ML estimates for possibly hypothetical materials (not simulated directly).

According to ML-r2SCAN+rVV10, monolayer PbI2/HfN (100) has an unrelaxed work of adhesion of 1.74 J m⁻².
According to ML-DFT (r2SCAN), NaCu3S8 [R-3, No. 148] has a shear modulus of 30.3 GPa.
According to ML-r2SCAN+U, SrSi4O9 [P21, No. 4] (evaluated at temperature T = 300 K) has a lattice thermal conductivity without isotope scattering of 2.86 W/m·K.
According to ML-r2SCAN+rVV10, Pmmn Cu3Ge (100) covered by Pnma Co2Si (100) (remark: this method failed a lab check) has a work of interfacial separation of 3.85 J m⁻².
According to ML-DFT (r2SCAN), an amorphous SiO2–HfO2 dielectric stack incorporating a layer of P–V–O with cation fractions of 75% P and 25% V (remark: a learned potential made the glass; this method failed a lab check; the HfO2 is largely crystalline) has a threshold voltage shift of -0.457 V.
At the ML-r2SCAN+rVV10 level, MgH22C13N2O10 [P-1, No. 2] shows a conduction-band effective mass of 7.3 m₀.
At the ML-DFT (r2SCAN) level, amorphous Ni73Zr23B4 (remark: a learned potential made the glass; the modulus is about 15% above a fully relaxed glass's) shows a modulus of elasticity in tension of 115 GPa.
At the ML-DFT (r2SCAN) level, the (021) surface of MgTb4Au [Cmc21] shows a surface energy of 1.04 J m⁻².
At the ML-DFT (r2SCAN) level, amorphous SiO2/HfO2 with an oxide layer of 75% Lu and 25% Pr (remark: a learned potential made the glass; this method failed a lab check; the HfO2 is largely crystalline) shows a threshold voltage shift of -0.337 V.
According to ML-r2SCAN+rVV10, the (101) face of BaC2O2N4·3H2O [Pnma, No. 62] has an IP of 6.33 eV.
At the ML-r2SCAN+rVV10 level, R-3m KLaO2 (10-14) covered by I4/m Nb5Te4 (100) (remark: this method failed a lab check) shows a work of interfacial separation of 0.26 J m⁻².
According to ML-DFT (r2SCAN), K2WO4 [C2/m] has a bulk modulus K of 30.5 GPa.